Machine-learning estimates for possibly hypothetical materials (not simulated directly)

ML-r²SCAN predicts that LaSi on top of GaP(001) has an interfacial energy γ of -0.54 J m⁻².

ML-r²SCAN predicts that PtSi on top of 6H-SiC(000-1) has an interfacial energy γ of 1.33 J m⁻².

ML-r²SCAN predicts that Yb3Ge5 on top of diamond(111) has an interfacial energy γ of 3.55 J m⁻².

ML-r²SCAN predicts that V on top of CdTe(110) has an interfacial energy γ of 0.77 J m⁻².

ML-r²SCAN predicts that ZrSi on top of H-terminated diamond(111) has an interfacial energy γ of 0.91 J m⁻².

ML-r²SCAN gives TaB2 on top of CdTe(001) an interfacial energy γ of 1.26 J m⁻².

ML-r²SCAN predicts that TiCu2Al on top of InAlP2(110) has an interfacial energy γ of 0.81 J m⁻².

ML-r²SCAN predicts that VSi2 on top of BAs(110) has an interfacial energy γ of 1.84 J m⁻².